Estimates, from a fitted model

# ML-estimated Debye temperature [kelvin]; ML-estimated atomic volume [Å³]; ML-estimated bulk modulus K [GPa]
Ti0.8Ru0.2 405 16.04 144
LaAgPb3 147 27.8 54
tetragonal Zr2Ni0.9Fe0.1 (I4/mcm) 226 18.50 111
Ni0.1Co0.9 447 11.19 182
orthorhombic La2Fe5B4 (Fmmm) 422 13.14 137
Ba2MgAs2 214 31.7 37.1
Fe2SiSn2 363 16.16 120
DyLuC 254 21.1 79
I2FeAg2Cl2 122 28.4 19.6
Ti0.7Ta0.3 198 17.66 119
NdO0.2S0.8 272 21.6 91
Sb2S5 207 24.7 18.3
orthorhombic MnPtSi0.98Ca0.02 (Pnma) 317 14.48 146
Fe0.94Ni0.06 441 11.84 152
Sr8Ga7.6Si38.4 419 20.2 75
TiSi3Bi3 204 24.1 52